Q: What does ML-r2SCAN meta-GGA give for amorphous silicon scandium oxide (Si$_{0.58}$Sc$_{0.42}$O$_{1.79}$) (remark: a learned potential made the glass)?
A: The formation energy per atom is -3.20 eV atom⁻¹.

Task: estimate the ML-r2SCAN meta-GGA result for intermetallic HfPd$_{15}$Pb$_{4}$ (No. 123).
Answer: ω$_{p}$ 2.09 eV

Q: What does ML-r2SCAN meta-GGA give for intermetallic Sc$_{5}$W$_{2}$ (No. 139)?
A: The G is 41.9 GPa.

Task: estimate the ML-r²SCAN+rVV10 result for the TiN (001)–rock salt-type NbC (110) interface (remark: this method failed a lab check).
Answer: W$_{sep}$ 2.70 J m⁻²

Q: What does ML-r²SCAN with HSE06 band edges give for the ZnTe (001)/MgPd interface (remark: this method failed a lab check)?
A: The barrier height Φ$_{Bn}$ is 0.98 eV.

Q: What does ML-r2SCAN meta-GGA give for IrGe (iridium germanide) (No. 123)?
A: The G is 58 GPa.

Q: What does ML-RPBE give for a (010)-oriented orthorhombic Ni$_{3}$La$_{4}$O$_{10}$ surface (No. 64)?
A: The E$_{ads}$(C) from RPBE is 3.69 eV.

Q: What does ML-r²SCAN+rVV10 give for ordered Zr$_{1.5}$Ti$_{0.5}$SO$_{3}$ (No. 1)?
A: The CBM effective mass is 2.43 mₑ.

Q: What does ML-r2SCAN meta-GGA give for YCu2 on InAlAs2(001)?
A: The interface energy is -0.78 J m⁻².

Task: estimate the ML-r2SCAN meta-GGA result for crystalline LuNb deposited on a-HfO$_{2}$ (remark: a learned potential made the glass).
Answer: work of separation with slabs frozen at the interface geometry 4.03 J m⁻²

Q: What does ML-r²SCAN on a learned potential's paths give for diffusion of interstitial Ca in Ca$_{3}$La$_{2}$O$_{6}$ (calcium lanthanum oxide) (No. 139) (ion charge: 2, path: the easiest)?
A: The diffusion energy barrier is 0.78 eV.

Q: What does ML-r²SCAN+rVV10 give for Mn4Te7Se (P-3m1)?
A: The ω$_{p}$ is 3.14 eV.

Q: What does ML-r²SCAN+rVV10 give for amorphous Hf72Cu13Ti10Al5 oxide (remark: a learned potential made the glass)?
A: The elastic modulus is 141 GPa.

Q: What does ML-r²SCAN+U give for LiCrHGd$_{2}$O$_{6}$ (No. 15)?
A: The predicted energy band gap is 1.47 eV.

Q: What does an ML model of the study of adsorption in HSE06 (starting from r²SCAN's structures) give for the (001) surface of YU5N6 (C2/m)?
A: The hybrid-DFT (HSE06) adsorption energy for *H is -0.63 eV.

Task: estimate the ML-r²SCAN with HSE06's shift result for amorphous tellurium bismuth oxide (Te$_{0.66}$Bi$_{0.34}$O$_{1.83}$) (remark: a learned potential made the glass; this method failed a lab check).
Answer: predicted E$_{g}$ (Tauc) 3.56 eV

Q: What does ML-r2SCAN meta-GGA give for Ni4Sb3Te2 (Cm) (remark: without LO-TO splitting)?
A: The maximum zone-center phonon frequency (no LO-TO splitting) is 235 cm^-1.

Task: estimate the ML-r²SCAN+rVV10 result for the K (110)–B-type pentoxide-type Ta$_{2}$O$_{5}$ (110) interface (remark: this method failed a lab check).
Answer: W$_{sep}$ 1.00 J m⁻²

Q: What does ML-r2SCAN meta-GGA give for the GaAs (001)/FeCo$_{2}$Si interface?
A: The interface energy is 2.26 J m⁻².

Task: estimate the ML-r2SCAN meta-GGA result for the (10$\bar{1}$0) surface plane of Cs$_{2}$TiNb$_{6}$O$_{18}$ (cesium titanium niobium oxide) (No. 164).
Answer: γ$_{surf}$ 0.78 J m⁻²

Q: What does ML-r²SCAN+rVV10 with HSE06 band edges give for monolayer PtTe$_{2}$ supported on Y (0001) (remark: this method failed a lab check)?
A: The barrier height Φ$_{Bn}$ is 0.98 eV.

Task: estimate the ML-HSE06 hybrid DFT result for rhombohedral ErOF (remark: 4f levels left out).
Answer: predicted energy band gap 6.90 eV

Task: estimate the ML-HSE06 hybrid DFT result for a Mg-on-Al substitution in In$_{2}$AlN$_{3}$ (indium aluminum nitride) (No. 36) (remark: further charges may be stable).
Answer: acceptor ionization energy (0/-) 0.40 eV

Task: estimate the ML-r²SCAN+D3 result for amorphous Te-Sb-Ge (36 at.% Sb and 11 at.% Ge, balance Te) (remark: a learned potential made the glass).
Answer: predicted band gap (tail states excluded) 0.95 eV